Surrogate-model predictions

[ML-DFT-HSE06] monoclinic HfO2 (P21/c), interstitial O next to interstitial vanadium (V, which isn't a vacancy): binding energy of the complex for Oᵢ′′ + vanadiumᵢ•• ⇌ (Oᵢ-vanadiumᵢ)× (positive if bound) = 1.53 eV
[ML-predicted HSE06] diamond cubic Si, first-neighbour pair formed by an interstitial Cu atom and Zr on the Si sublattice: binding energy for E_F pinned at the conduction band's bottom = 0.26 eV
[ML-HSE06] bixbyite In2O3, Ta_In substitutional defect next to Be on the In sublattice: binding energy for Be_In(0) + Ta_In(+2) → Be_In–Ta_In(+2) = 0.38 eV
[estimated HSE06] CuAu-type InGaAs2, first-neighbour pair formed by Ti on the In sublattice and the B_Ga substitutional defect, an ordered alloy: neutral binding energy = -0.1 eV
[estimated HSE06] rutile SnO2, substitutional In on the Sn site and one Y atom in place of a host Sn atom on neighbouring sites: binding energy associated with In_Sn(0) + Y_Sn(+1) → In_Sn–Y_Sn(+1) = 0.74 eV
[ML-HSE06] BN (F-43m), Li atom occupying a B site next to O substituting for N: binding energy (positive if they attract) (Fermi level at the conduction band's bottom) = 2.38 eV
[ML-estimated HSE06] β-Si3N4, B on Si's site next to Zr on Si's site: binding energy in the neutral charge state = 0.45 eV
[ML-estimated HSE06] c-BAs, 1NN complex of substitutional Mg on the B site with a single B vacancy: binding energy (positive if they attract) (between neutral defects) = 1.18 eV
[surrogate HSE06] zinc-blende GaAs, B on Ga's site next to Fe on Ga's site: E_B (neutral) = 0.02 eV
[ML-predicted HSE06] cubic Sc2O3, nearest-neighbor pair of a V_Sc vacancy and Lu in place of one Sc atom: pair binding energy at total charge +1 = 0.26 eV
[ML-predicted HSE06] wurtzite AlN (P63mc), S_N-Na_i pair: binding energy of the neutral pair = 1.02 eV
[ML-HSE06] 4H-SiC, Se occupying one C site directly beside S substituting for C: binding energy in the neutral charge state = 0.22 eV